Machine-learning estimates, not calculations

Task: estimate the ML-estimated HSE06 hybrid DFT result for the barium-iron pair (Ba_Hf–Fe_i) in baddeleyite-type hafnium oxide (remark: shallow levels aren't counted).
Answer: charge-state transition level (-/2-) referenced to the VBM 4.12 eV

Task: estimate the surrogate r2SCAN meta-GGA result for interstitial nickel (Ni_i) diffusion in diamond-cubic germanium (No. 227) (charge state +1).
Answer: migration barrier 0.13 eV

Q: What does ML-estimated HSE06 hybrid DFT give for the phosphorus-zinc pair (PSi–ZnGe) in zinc-blende Si0.5Ge0.5 (No. 216) (ordered arrangement of the alloy atoms)?
A: The pair binding energy (isolated defects minus complex) for (P_Si-Zn_Ge)^- formed from P_Si^+ + Zn_Ge^2- is 1.04 eV.

Q: What does ML-HSE06 hybrid DFT give for the carbon-strontium pair (CSi–SrSi) in β-silicon nitride?
A: The pair binding energy (isolated defects minus complex) for (C_Si-Sr_Si)^4- formed from C_Si^2- + Sr_Si^2- is -0.26 eV.

Task: estimate the ML-r2SCAN meta-GGA result for interstitial sulfur (S_i) diffusion in ordered ferroelectric Hf0.5Zr0.5O2 (No. 7) (charge state 0).
Answer: migration barrier 0.95 eV

Q: What does ML-predicted HSE06 hybrid DFT give for the bromine-chromium pair (Br_O–Cr_i) in rutile germanium dioxide (No. 136) (remark: shallow levels aren't counted)?
A: The charge-state transition level (4+/3+) referenced to the VBM is 0.91 eV.

Task: estimate the surrogate HSE06 hybrid DFT result for Cl on Si's site next to S on C's site in 4H-SiC (P63mc).
Answer: pair binding energy (isolated defects minus complex) for (Cl_Si-S_C)^+ formed from Cl_Si^- + S_C^2+ 2.58 eV

Task: estimate the estimated HSE06 hybrid DFT result for the lithium-oxygen pair (Li_i–O_i) in monoclinic gallium oxide (remark: shallow levels aren't counted).
Answer: charge-state transition level (+/-) referenced to the VBM 2.61 eV